ML-r2SCAN gives the (012) InCo₂CuS₄ surface (P2₁, #4) (from the bulk band edges) an E_vac − E_VBM of 5.5 eV. ML-r2SCAN+rVV10 gives the YPt₂ (110)/In₄Sn₃O₁₂ (001) interface (remark: this method failed a lab check) a work of separation W_sep of 3.1 J/m^2. ML-r2SCAN gives a neutral silicon-site vacancy (VSi) in Mn₁₁Si₅ (Amm2, #38) (Si-rich growth conditions) a ΔEf of 2.1 eV. ML-r2SCAN+rVV10 gives CeNiO₂I₂ (P3m1, #156) an electron effective mass of 15 m₀.